ML estimates for known or invented materials (not calculations).

Calculations on Zn5Ag in Cm with ML-DFT-r2SCAN yield a volume-normalised absorption cross-section of a small spherical particle in water over 400–700 nm of 6.6 μm²/μm³.

Calculations on rhombohedral Ni4As3Si2 in R-3m with ML-DFT-r2SCAN yield a density of states at the Fermi level of 0.36 per eV per atom.

Calculations on monoclinic WLaSr2O6 in P2_1/c with ML-r2SCAN+U yield an elastic stiffness C12 of 122 GPa.

With ML-DFT-r2SCAN, we obtain for hexagonal TlAu5 in P6/mmm a lateral contraction ratio ν of 0.43.

With ML-r2SCAN+U shifted to the HSE06 gap, we obtain for triclinic NiSb3O6 in P-1 a long-wavelength refractive-index anisotropy of 0.13.

Calculations on monoclinic Mn9Ta4Mg2B16 in P2/m with ML-DFT-r2SCAN yield a bandwidth of hyperbolic dispersion of 0.00 eV.

Calculations on tetragonal Zn3AuBa4 in P4/mmm with ML-DFT-r2SCAN yield a −Re(ε)/Im(ε) at a wavelength of 633 nm of 0.4.

With ML-DFT-r2SCAN, we obtain for tetragonal Hg2Al4Hf3Sr6Ge3O26 in P4mm a largest shear piezoelectric modulus d of 6 pC/N.